Q: What does ML-r²SCAN give for hexagonal Ca6RhGa2 (space group P-62m)?
A: The solar energy absorption of an opaque layer is 38 %.

Task: estimate the ML-r²SCAN result for orthorhombic Pd6CuAg2 (space group Fmmm).
Answer: solar energy absorption of an opaque layer 31 %

Task: estimate the ML-r²SCAN result for tetragonal Ir3Si5 (space group P-4n2).
Answer: solar energy absorption of an opaque layer 56 %

Q: What does ML-r²SCAN give for tetragonal FeRh4W5 (space group P4/mmm)?
A: The solar energy absorption of an opaque layer is 34 %.

Q: What does ML-r²SCAN give for orthorhombic Sc4ZnInGa6Pt8 (space group Cmm2)?
A: The solar energy absorption of an opaque layer is 43 %.

Q: What does ML-r²SCAN give for triclinic Ti3Pd2Au2 (space group P-1)?
A: The solar energy absorption of an opaque layer is 44 %.

Q: What does ML-r²SCAN give for hexagonal Ba3Pt4Al2 (space group P-62m)?
A: The solar energy absorption of an opaque layer is 47 %.

Q: What does ML-r²SCAN give for orthorhombic MgSc5Pd6 (space group Immm)?
A: The solar energy absorption of an opaque layer is 35 %.

Task: estimate the ML-r²SCAN result for MgNi2In (space group P4/mmm).
Answer: solar energy absorption of an opaque layer 41 %

Task: estimate the ML-r2SCAN+rVV10 result for RbSr3V3Ag5S3 (space group Pmm2).
Answer: solar energy absorption of an opaque layer 55 %

Q: What does ML-r²SCAN give for Cu3PdCl (space group C2/m)?
A: The solar energy absorption of an opaque layer is 47 %.

Task: estimate the ML-r²SCAN result for Ca4Zn3GaNi3 (space group I-4m2).
Answer: solar energy absorption of an opaque layer 35 %

Task: estimate the ML-r²SCAN result for Li2LaSn (space group Fm-3m).
Answer: solar energy absorption of an opaque layer 51 %

Q: What does ML-r²SCAN give for orthorhombic Sc20Mn7Al (space group Pmmn)?
A: The solar energy absorption of an opaque layer is 45 %.

Task: estimate the ML-r²SCAN result for cubic Ca4Pd3 (space group I-43d).
Answer: solar energy absorption of an opaque layer 39 %

Task: estimate the ML-r²SCAN result for MgFe4Ag6 (space group I-42m).
Answer: solar energy absorption of an opaque layer 31 %

Task: estimate the ML-r²SCAN result for tetragonal Zr3Ru2Ni (space group P4/mmm).
Answer: solar energy absorption of an opaque layer 43 %

Task: estimate the ML-r²SCAN result for orthorhombic Ba3Pt3Cu (space group Cmcm).
Answer: solar energy absorption of an opaque layer 54 %

Task: estimate the ML-r2SCAN+rVV10 result for EuSc6Te8 (space group Fm-3m).
Answer: solar energy absorption of an opaque layer 67 %

Q: What does ML-r²SCAN give for trigonal Sr2Ti2InO7 (space group P3m1)?
A: The solar energy absorption of an opaque layer is 81 %.

Task: estimate the ML-r²SCAN result for monoclinic Sr2AuRh (space group P2).
Answer: solar energy absorption of an opaque layer 49 %

Q: What does ML-r²SCAN give for monoclinic Ca3Sc2VAs6 (space group C2/m)?
A: The solar energy absorption of an opaque layer is 58 %.

Task: estimate the ML-r²SCAN result for tetragonal Ho4NiB14 (space group P42/mnm).
Answer: solar energy absorption of an opaque layer 50 %

Task: estimate the ML-r²SCAN result for KPd2Si2 (space group Cmcm).
Answer: solar energy absorption of an opaque layer 56 %